A fitted model's guesses:

We ran ML-r2SCAN meta-GGA on cubic CaZr<sub>3</sub>Al<sub>3</sub>Cr<sub>24</sub>Pt (space group Pm-3) (remark: without LO-TO splitting) and found that its highest-frequency Γ mode without LO–TO splitting is 339 cm-1.